Q: What does ML-HSE06 give for triclinic U3YO10 (P-1)?
A: The electron band mass is 11.8 m0.

Q: What does ML-r2SCAN+rVV10 give for tetragonal Na3LiBr4 (I-42m)?
A: The electron band mass is 0.37 m0.

Q: What does ML-r2SCAN+U give for monoclinic VTeO4 (P21/c)?
A: The electron band mass is 3.1 m0.

Q: What does ML-r2SCAN+rVV10 give for C13H13ClO3 (Cc)?
A: The electron band mass is 8.0 m0.

Task: estimate the ML-r2SCAN result for trigonal Nb7BiO19 (P312).
Answer: electron band mass 2.38 m0

Q: What does ML-r2SCAN give for monoclinic LaTl3F6 (P21/c)?
A: The electron band mass is 0.84 m0.

Task: estimate the ML-r2SCAN+rVV10 result for rhombohedral SrRaF4 (R-3m).
Answer: electron band mass 0.49 m0

Q: What does ML-r2SCAN+rVV10 give for triclinic Zn(ClO4)2·4H2O (P-1)?
A: The electron band mass is 0.58 m0.

Q: What does ML-r2SCAN give for scheelite MoRaO4?
A: The electron band mass is 2.9 m0.

Q: What does ML-r2SCAN+rVV10 give for monoclinic SiC7Cl4F28 (Pc)?
A: The electron band mass is 18.1 m0.

Q: What does ML-r2SCAN+rVV10 give for monoclinic UCa2K3S6 (C2/m)?
A: The electron band mass is 7.5 m0.

Q: What does ML-r2SCAN+rVV10 give for Mn3AlSn2Cl12O2 (P21/c)?
A: The electron band mass is 3.6 m0.

Q: What does ML-r2SCAN+rVV10 give for monoclinic LaSr2Li3Se6 (P2/c)?
A: The electron band mass is 0.67 m0.

Q: What does ML-r2SCAN give for K3ScC12O12F18 (P-3)?
A: The electron band mass is 17.6 m0.

Task: estimate the ML-r2SCAN result for CaNH (C2).
Answer: electron band mass 0.60 m0

Q: What does ML-r2SCAN give for orthorhombic Sr8O9 (Pmma)?
A: The electron band mass is 0.79 m0.

Q: What does ML-r2SCAN+U give for Cs6Rb9Cr5F30 (P-1)?
A: The electron band mass is 15.5 m0.

Q: What does ML-r2SCAN+U give for rhombohedral ScV3P6O24 (R3)?
A: The electron band mass is 10.3 m0.

Q: What does ML-r2SCAN+U give for monoclinic NiAlMgB3O8 (P21/c)?
A: The electron band mass is 28 m0.

Task: estimate the ML-r2SCAN result for monoclinic InAuO2F2 (P2/m).
Answer: electron band mass 1.01 m0

Q: What does ML-r2SCAN+U give for ZnCoCr4O8 (F-43m)?
A: The electron band mass is 1.75 m0.

Task: estimate the ML-r2SCAN+rVV10 result for monoclinic C6H6N4O4 (Cc).
Answer: electron band mass 5.7 m0

Q: What does ML-r2SCAN+rVV10 give for triclinic C5K6N4 (P-1)?
A: The electron band mass is 1.63 m0.

Q: What does ML-r2SCAN give for Sr4Ca11CrWO19 (P2)?
A: The electron band mass is 5.0 m0.

Q: What does ML-r2SCAN+rVV10 give for cubic TaAu3S4 (P-43m)?
A: The electron band mass is 0.267 m0.

Task: estimate the ML-r2SCAN result for tetragonal Cd2CeScAs2O2 (P-421m).
Answer: electron band mass 2.08 m0

Q: What does ML-r2SCAN+U give for rhombohedral ScFe15O24 (R-3)?
A: The electron band mass is 6.7 m0.

Q: What does ML-r2SCAN+rVV10 give for monoclinic Ge3H12C17N2 (P21/m)?
A: The electron band mass is 2.13 m0.

Task: estimate the ML-r2SCAN result for Cs2RbGeF7 (P-1).
Answer: electron band mass 0.59 m0

Q: What does ML-HSE06 with spin-orbit coupling where it matters, over all directions give for orthorhombic SnBeMgO4 (C222) (carriers: electrons)?
A: The electron band mass is 0.39 m0.

Task: estimate the ML-r2SCAN result for Ba2CaWO6 (Pmmm).
Answer: electron band mass 0.88 m0

Q: What does ML-r2SCAN+rVV10 give for monoclinic Hf2H6N8O3Pb (P21/c)?
A: The electron band mass is 2.13 m0.